Estimates, from a fitted model

For each compound: ML-estimated relative permittivity; ML-estimated melting temperature [K]
Mg0.18Fe0.82O is 17.6 1753
Fe3ErCa4O10 is 19.6 1801
RbAsO3 is 6.6 932
Fe2Te2MoO10 is 21.7 1112
B3GdO10Sr4 is 10.7 1780
Cd0.74Ca0.26O is 15.7 1828
YCa4B3S10 is 10.8 1314
Ti4Cu3BaO12 is 119 1755
Pt2Sm2O7 is 13.8 2006
Sr3Ta2Zn0.88Cd0.12O9 is 32.0 2054
B7H4S2 is 4.30 642
NdLaO3 is 28.7 2478
WLa3K2Br3O7 is 11.8 1429
NbRbP2O8 is 11.3 1287
FeBa2Ge2O7 is 9.5 1647
K0.05Li0.95F is 8.5 1038
Gd0.7La0.3FeO3 is 30.0 1928
Ge3Bi2S9 is 16.3 953
PbTi0.65Hf0.35O3 is 308 1466
AgTa0.86Nb0.14O3 is 341 1666
Hf0.92Zr0.08S2 is 27.5 1734
ZnHfO3 is 20.2 2043
ZnMnY2O6 is 18.0 1875
trigonal Nb4Sr3Ba2O15 [No. 164] is 53 1843